Surrogate-model predictions for known or invented materials:

With ML-DFT (r2SCAN), we obtain for hexagonal CuRh6S4 [P-6m2, No. 187] a Debye temperature of 351 K. Calculations on hexagonal Gd3AgSnS7 [P63, No. 173] with ML-r2SCAN+rVV10 yield a Debye temperature of 263 K. Calculations on tetragonal ScPu4O4S5 [I4/mmm, No. 139] with ML-DFT (r2SCAN) yield a Debye temperature of 311 K. Calculations on trigonal Ba3VGeO12 [P3m1, No. 156] with ML-r2SCAN+U yield a Debye temperature of 312 K. Calculations on tetragonal CaMg2Ag2 [P4/mbm, No. 127] with ML-r2SCAN+rVV10 yield a Debye temperature of 245 K. With ML-DFT (r2SCAN), we obtain for Rh7Ga [Fm-3m] a Debye temperature of 464 K. Calculations on RuZn2Si [P63/mmc] with ML-DFT (r2SCAN) yield a Debye temperature of 392 K. Calculations on Ba4Sr6Cu10Si5 [Imm2] with ML-DFT (r2SCAN) yield a Debye temperature of 223 K. Calculations on rhombohedral Al2BiTe [R-3m, No. 166] with ML-r2SCAN+rVV10 yield a Debye temperature of 196 K. With ML-DFT (r2SCAN), we obtain for rhombohedral CaPd4In2Zn [R-3m, No. 166] a Debye temperature of 196 K. Calculations on monoclinic Zn3Pd2Cu4 [C2/m, No. 12] with ML-DFT (r2SCAN) yield a Debye temperature of 307 K. With ML-DFT (r2SCAN), we obtain for tetragonal LaYCo2C2 [P-4m2, No. 115] a Debye temperature of 370 K. With ML-DFT (r2SCAN), we obtain for tetragonal La2Zn2Sc [I4/m, No. 87] a Debye temperature of 204 K. With ML-r2SCAN+rVV10, we obtain for Mg5Ge4Sb6Te10 [R-3m] a Debye temperature of 228 K. With ML-DFT (r2SCAN), we obtain for triclinic La2RhCuZn4 [P1, No. 1] a Debye temperature of 222 K. With ML-DFT (r2SCAN), we obtain for Ru3ZrIn3 [Ia-3d] a Debye temperature of 344 K. With ML-DFT (r2SCAN), we obtain for Y4MgNb6Ga3 [R-3] a Debye temperature of 287 K. Calculations on trigonal MgI2 (magnesium iodide) [P3, No. 143] with ML-r2SCAN+rVV10 yield a Debye temperature of 153 K. With ML-DFT (r2SCAN), we obtain for trigonal CaAg2Al10 [P-3m1, No. 164] a Debye temperature of 389 K. Calculations on Mg2PdF8 [C2/m] with ML-r2SCAN+rVV10 yield a Debye temperature of 419 K. With ML-DFT (r2SCAN), we obtain for triclinic AgGa5Hf2 [P1, No. 1] a Debye temperature of 310 K. With ML-r2SCAN+rVV10, we obtain for orthorhombic BOF (boron oxyfluoride) [Amm2, No. 38] a Debye temperature of 443 K. Calculations on cubic In3(AsO4)2 [I-43d, No. 220] with ML-DFT (r2SCAN) yield a Debye temperature of 280 K. With ML-DFT (r2SCAN), we obtain for orthorhombic Zr10Ti3Co2Bi3Sb4 [Fddd, No. 70] a Debye temperature of 325 K.